Estimates from a network trained on simulations for materials that may not exist (not simulated directly)

NiOFH (space group C2/m), (100) surface
functional: ML-r2SCAN+rVV10
valence band maximum below the vacuum level: 5.00 eV

beryllium aluminum molybdenum oxide (BeAlMoO4) (space group Pnma), (1 0 0) slab
functional: ML-r2SCAN+U
valence band maximum below the vacuum level: 4.52 eV

Y(CH3ON)2(HCO2)3(1 0 -1) surface (space group C2)
functional: ML-DFT (r2SCAN)
valence band maximum below the vacuum level: 6.88 eV

Fe2FrKO12Si4(1 1 1) surface (space group C2/m)
functional: ML-r2SCAN+U
valence band maximum below the vacuum level: 5.29 eV

sodium barium iron hydride (NaBaFeH6) (space group F-43m), (1 1 1) slab
functional: ML-DFT (r2SCAN)
valence band maximum below the vacuum level: 2.93 eV

zinc gallium selenide (ZnGaSe2) (space group Pm), (0 0 1) slab
functional: ML-r2SCAN+rVV10
valence band maximum below the vacuum level: 5.62 eV

rubidium silver sulfide (RbAgS3) (space group R3m), (11-20) slab
functional: ML-r2SCAN+rVV10
valence band maximum below the vacuum level: 4.49 eV

Ca2Cl2Se(0001) surface (space group P-3m1)
functional: ML-DFT (r2SCAN)
valence band maximum below the vacuum level: 6.76 eV

VO2F·H2O (space group P21), (100) surface
functional: ML-r2SCAN+rVV10
valence band maximum below the vacuum level: 7.86 eV

As4GeIn2Mg(1 0 2) surface (space group I-42m)
functional: ML-r2SCAN+rVV10
valence band maximum below the vacuum level: 5.23 eV

O34Sb6Zn7Zr7(0 0 1) surface (space group P4mm)
functional: ML-DFT (r2SCAN)
valence band maximum below the vacuum level: 5.57 eV

cadmium beryllium sulfide (Cd3Be2S5) (space group C2), (0 0 1) slab
functional: ML-DFT (r2SCAN)
valence band maximum below the vacuum level: 6.19 eV

barium yttrium fluoride (BaY2F8) (space group P4/mmm), (1 0 0) slab
functional: ML-DFT (r2SCAN)
valence band maximum below the vacuum level: 8.71 eV

actinium aluminum nitride (AcAlN2) (space group P212121), (0 1 1) slab
functional: ML-DFT (r2SCAN)
valence band maximum below the vacuum level: 2.70 eV

CuAlMo2O8 (space group C2/c), (22-1) surface
functional: ML-r2SCAN+U
valence band maximum below the vacuum level: 6.12 eV

sodium copper sulfide (NaCuS) (space group P213), (1 0 0) slab
functional: ML-DFT (r2SCAN)
valence band maximum below the vacuum level: 3.65 eV

H4Np2S(0001) surface (space group R-3m)
functional: ML-r2SCAN+rVV10
valence band maximum below the vacuum level: 3.95 eV

yttrium copper gold oxide (Y3Cu8AuO6) (space group P43), (1 1 0) slab
functional: ML-r2SCAN+U
valence band maximum below the vacuum level: 4.40 eV

AsBe2H(01-12) surface (space group R-3m)
functional: ML-DFT (r2SCAN)
valence band maximum below the vacuum level: 5.18 eV

AsFO2(1 0 0) surface (space group Pnma)
functional: ML-r2SCAN+rVV10
valence band maximum below the vacuum level: 9.68 eV

Cs5Pt4In (space group I-4), (110) surface
functional: ML-vdW-DF3-opt2
valence band maximum below the vacuum level: 2.43 eV

SrGeSe2 (space group C2/m), (31-1) surface
functional: ML-r2SCAN+rVV10
valence band maximum below the vacuum level: 4.30 eV

O32SiTi15(1 0 0) surface (space group I-4m2)
functional: ML-r2SCAN+U+rVV10
valence band maximum below the vacuum level: 7.35 eV

lithium vanadium oxide (Li2V4O11) (space group C2/m), (1 0 0) slab
functional: ML-DFT (r2SCAN)
valence band maximum below the vacuum level: 8.00 eV

Na10CuAgRu12O26 (space group P-1), (001) surface
functional: ML-r2SCAN+U+rVV10
valence band maximum below the vacuum level: 2.48 eV

calcium hafnium oxide (Ca2Hf3O8) (space group R-3m), (0001) slab
functional: ML-DFT (r2SCAN)
valence band maximum below the vacuum level: 4.35 eV

barium tin sulfide (BaSn2S5) (space group Pccn), (1 0 0) slab
functional: ML-r2SCAN+rVV10
valence band maximum below the vacuum level: 5.77 eV

lithium indium niobium oxide (Li7InNb2O10) (space group P-1), (0 1 -1) slab
functional: ML-DFT (r2SCAN)
valence band maximum below the vacuum level: 5.93 eV

cesium bismuth bromide (CsBiBr4) (space group Pnma), (0 1 1) slab
functional: ML-DFT (r2SCAN)
valence band maximum below the vacuum level: 6.82 eV

mercury aluminum fluoride (HgAlF5) (space group C2/c), (1 1 -2) slab
functional: ML-DFT (r2SCAN)
valence band maximum below the vacuum level: 8.93 eV

thorium lead oxide (Th2PbO6) (space group P42/mnm), (2 1 0) slab
functional: ML-DFT (r2SCAN)
valence band maximum below the vacuum level: 6.04 eV

orthorhombic CaGe2O5(4 0 1) surface
functional: ML-DFT (r2SCAN)
valence band maximum below the vacuum level: 6.83 eV